LiMnAcS4 (space group Imma) | ML-DFT-r2SCAN | energy separation between the two lowest conduction bands 0.19 eV
Ag₃NbSe₃Cl (space group #160) | ML-DFT-r2SCAN | predicted volume deformation potential of the minimum direct band gap -0.15 eV
Ga₂GeTe (space group #122), Al(Ge), in the growth regime where the defect forms most readily | ML-r2SCAN+rVV10 with HSE06 band edges (remark: further charges may be stable) | formation energy at the VBM for charge state 0 0.78 eV
BaNa₂Nb₆PbO₁₉ (space group #2) | ML-r2SCAN shifted to the HSE06 gap | birefringence value (Δn) at λ = 589 nm 0.049
Ca₂Rh₅AgB₂ (space group #127) | ML-DFT-r2SCAN | average interband ε₂ between 800 and 2500 nm 34.7
BeZnTe2 (space group P3m1), Zn vacancy, in the growth that favours it most | ML-r2SCAN+rVV10 with HSE06 band edges (remark: further charges may be stable) | formation energy at the VBM for charge state +2 2.54 eV
Mg₃Sc₅BiSb₇ (space group #8) | ML-DFT-r2SCAN | Poisson ratio 0.279
Ti₂W₃Pd₄ (space group #14) | ML-DFT-r2SCAN | smallest principal value of unscreened ħω_p 2.58 eV
Ba₈Sb₂Mo₃Au₃ (space group #139) | ML-DFT-r2SCAN | minimum plasma frequency 0.93 eV
Ra2LaSbO6 (space group R-3) | ML-DFT-r2SCAN | infrared intensity IIR of the strongest IR-active phonon 2423 km/mol
LiAlC (space group #166) | ML-DFT-r2SCAN | infrared intensity IIR of the strongest IR-active phonon 1828 km/mol
V₆RhSi (space group #200) | ML-DFT-r2SCAN | Im ε_inter at ħω = 1.5 eV 55.8